Learned estimates of DFT results for materials that may not exist (not calculations):

amorphous Si93Sc7 oxide; ML-DFT (r2SCAN) (remark: a learned potential made the glass); estimated gap with tail states 4.99 eV
MgCo2ZnIn4 (space group Pnnm); ML-DFT (r2SCAN); shear modulus 41.5 GPa
Lu2Ag2Sn (space group P4/mbm), (100)-oriented surface; ML-DFT (r2SCAN); surface energy 1.17 J/m2
ZnScLuO4 (space group R3); ML-r2SCAN+rVV10; estimated band gap 3.77 eV
Lu6ThSi4Se3 (space group R3); ML-DFT (r2SCAN); shear modulus 51 GPa
junction between Ba0.5Pb0.5ZrO3 and Ba0.5Ca0.5HfO3, (001) orientation, at the in-plane lattice constant of Ba0.5Sr0.5Hf0.75Sn0.25O3; an ML model of a dielectric-dependent hybrid + SOC (remark: this method failed a lab check); electron barrier from the first layer into the second 0.86 eV
Mg2CdZn2Te5 (space group I-4m2), (001)-oriented surface; an ML model of the study of adsorption in HSE06 (starting from r2SCAN+rVV10's structures); adsorption energy of O by HSE06 1.76 eV
Mg4Zr9Nb3As2P6 (space group Immm); ML-DFT (PBEsol); bulk modulus 129 GPa